| Crystal | Symmetry | Case | Method | Remark | Result |
|---|---|---|---|---|---|
| ErSb(100) deposited on ZnGa$_2$Te$_4$(100) | - | - | ML-r2SCAN+rVV10 with HSE06 band edges | this method failed a lab check; 4f levels left out | electron barrier 0.6 eV |
| NpHfN2Te | P21/m | - | ML-r2SCAN | - | mean electron effective mass 6 electron masses |
| tetragonal intermetallic LaPdTiMg$_2$ | P4/nmm, no. 129 | - | ML-r2SCAN | - | plasma frequency 2.9 eV |
| hexagonal FrNbTe$_2$ (francium niobium telluride) | P6$_3$/mmc, no. 194 | (0001) surface | ML-r2SCAN | - | surface energy 0.3 J/m² |
| Ca2Sr3Rh2 | Pc | - | ML-r2SCAN | - | bulk modulus 28 GPa |
| Tl(0001)/WSi$_2$(001) interface | - | - | ML-r2SCAN+rVV10 | this method failed a lab check | work of separation 1.4 J/m² |
| Re(10$\bar{1}$0)–single-layer GaS interface | - | - | ML-r2SCAN+rVV10 | - | unrelaxed work of separation 1.7 J/m² |
| La5In3S8 | R-3m | - | ML-r2SCAN | - | plasma frequency 2.0 eV |